Formula  Method  Remark  Work of separation [J/m²]
cubic SrF2 (111)/cubic RbH (110)  ML-r2SCAN+rVV10  this method failed a lab check  0.4
h-YInO3 (11-20)/orthorhombic ScAlN2 (100) [wurtzite (11-20)]  ML-r2SCAN+rVV10  this method failed a lab check  2.2
orthorhombic Cs2P3 (001)/B1 KF (100)  ML-r2SCAN+rVV10  this method failed a lab check  0.1
rhombohedral InSe (0001)/cubic NaBr (100)  ML-r2SCAN+rVV10  this method failed a lab check  0.2
cubic TiC (100)/hexagonal NbN (10-10)  ML-r2SCAN+rVV10  this method failed a lab check  1.8
I41/amd YSi2(001) on Fm-3m K2PdCl6(110)  ML-r2SCAN+rVV10  this method failed a lab check  1.3
cubic TlBr (110)/tetragonal Sr2TiO4 (001)  ML-r2SCAN+rVV10  this method failed a lab check  0.6
hexagonal MnSb (10-10)/cubic NaF (110)  ML-r2SCAN+rVV10  this method failed a lab check  0.3
cubic NaCl (100)/hexagonal Hf (0001), coincidence cell 2  ML-r2SCAN+rVV10  this method failed a lab check  0.8
R-3m As(0001) on Pnnm PtGe2(110)  ML-r2SCAN+rVV10  this method failed a lab check  0.7
Fm-3m Pt(111) on Pnma GeSe(100)  ML-r2SCAN+rVV10  this method failed a lab check  1.8
cubic VH2 (111)/cubic BeSe (110)  ML-r2SCAN+rVV10  this method failed a lab check  0.5